These calculated values have been blurred a little, so none is exact.

The approximate r2SCAN+rVV10 value of the unrelaxed W_sep for the TaS2–ML InSe interface is 0.16 J/m2.
Result for a complex of antisite Zn on the Ga sublattice and a Sn atom occupying a Ga lattice site (ZnGa–SnGa) in InGaZnO4 (P2/m, modeled as an ordered alloy), approximate DFT (r2SCAN) level, (+1/0) thermodynamic transition level above the valence band edge: about -0.7 eV.
For reference, the approximate hybrid DFT (HSE06) pair binding energy (Fermi level at the host's own trapped hole's level, energy released on pairing) for a complex of a Zn atom occupying a Ga lattice site and a S atom occupying an O lattice site (ZnGa–SO) in β-Ga2O3 (C2/m) (remark: S_O–Zn_Ga(+5) can rearrange into a lower defect; S_O–Zn_Ga(+5) has rearranged away from the named sites; S_O–Zn_Ga(+5) may not be converged; the host may rearrange around S_O–Zn_Ga(+5); S_O(+4) may not be converged; the host may rearrange around S_O(+4)) is about 3.61 eV.
Applied to a complex of antisite Si on the N sublattice and a P atom occupying a Si lattice site (SiN–PSi) in beta-Si3N4 (remark: P_Si–Si_N(0) can rearrange into a lower defect; P_Si–Si_N can rearrange into a lower defect), approximate hybrid DFT (HSE06) gives the metastable (+1/0) thermodynamic transition level below the conduction band edge as 4.73 eV.
The pair binding energy (neutral defects, energy released on pairing) for Al on Ga's site next to Ti on Ga's site in β-Ga2O3 (C2/m), according to approximate hybrid DFT (HSE06), is 0.1 eV.
Here the ΔE_seg (In0.5Ga0.5As bulk → interface) for Sc substituting for Al, Ga or In at the In0.5Al0.5As/In0.5Ga0.5As(001) interface (1.44·10¹⁴ at./cm²) is given by approximate hybrid DFT (HSE06) as about 0.01 eV.
This section concerns interstitial B (B_{i}) diffusion in ZnTe (q=-1), whose 3D migration barrier in approximate DFT (r2SCAN) is about 0.78 eV.
For delafossite-type CuAlO2(01−12) with a Rh(111) overlayer, the approximate r2SCAN+rVV10 with HSE06 band edges Schottky barrier Φn is about 1.99 eV.
The entry for a complex of a Mg atom occupying a Ti lattice site and a Ga atom occupying a Ti lattice site (MgTi–GaTi) in rutile (TiO2) (remark: sensitive to the host's soft mode; Ga_Ti–Mg_Ti(0) may not be converged) records the approximate hybrid DFT (HSE06) metastable (0/-1) thermodynamic transition level below the conduction band edge as about 2.45 eV.
Estimated lowest obtained energy ΔE_min at 4.56 Å defect spacing and charge 0, measured from the closest-pair configuration for Mg on Zn's site next to Mg on Zn's site in wurtzite ZnO (P63mc) (approximate DFT (r2SCAN)): 0.13 eV.
